Estimates for ideal, clean interfaces

## Fm-3m YSe(100) with a P63/mmc Zr(0001) overlayer
ML-estimated r2SCAN+rVV10 results
work of separation: 1.86 J/m²

## R-3m RbHoO2(10-14) with a Fd-3m Lu2Sn2O7(110) overlayer
ML-estimated r2SCAN+rVV10 results
work of separation: 1.22 J/m²

## Pd(001) on ZnF2(110) (rutile structure)
ML-estimated r2SCAN+rVV10 results
remark: this method failed a lab check: a work of adhesion's change between two substrates
work of separation: 0.75 J/m²

## P4/mmm CuAu(001) with a P-3m1 Co2AlSi2(0001) overlayer
ML-estimated r2SCAN+rVV10 results
work of separation: 3.36 J/m²

## P-6m2 NbN(10-12) with a R-3m LiPb(01-12) overlayer
ML-estimated r2SCAN+rVV10 results
work of separation: 2.15 J/m²

## P21/c HfO2(111) with a P6/mmm Li3N(11-20) overlayer
ML-estimated r2SCAN+rVV10 results
work of separation: 2.22 J/m²

## I4/mmm NbPd3(001) with a Pm-3m Ba3SnO(100) overlayer
ML-estimated r2SCAN+rVV10 results
work of separation: 2.35 J/m²

## I41/amd Sn(100) on Pna21 BeSiN2(100)
ML-estimated r2SCAN+rVV10 results
remark: this method failed a lab check: work of separation
work of separation: 1.51 J/m²